## Zr₃Os–zirconia interface
ML-r²SCAN results
remark: a learned potential made the glass; this method failed a lab check
Φm,eff: 3.68 eV